## NiMn2Te6 in #162
ML-HSE06+D3 results
formation energy: -0.3 eV/atom

## BaZn3Ge2Se4S2 in P213, (201) surface
an ML model of the study of adsorption in HSE06 (starting from r2SCAN+rVV10's structures) results
CO adsorption energy (HSE06): -0.4 eV

## hexagonal Ni3N(10-11) contact to triclinic In4Sn3O12(001)
ML-r2SCAN+rVV10 with HSE06 band edges results
remark: this method failed a lab check
electron injection barrier: -0.2 eV

## ZrTiS2(0001) surface in #166
ML-r2SCAN results
E_vac − EF: 4.6 eV

## interface between ScNiGa2 and Cd2SeTe(001)
ML-r2SCAN with HSE06 band edges results
remark: this method failed a lab check
electron injection barrier: -0.2 eV

## Cs6Zn2CdSi3Te12 in #121
ML-r2SCAN+rVV10 results
average electron effective mass: 0.6 m_e

## Ag2P2O7 in #12
ML-r2SCAN results
average electron effective mass: 2.3 m_e

## bilayer VTe2
ML-r2SCAN+rVV10 results
remark: this method failed a lab check
work of adhesion: 0.36 J m-2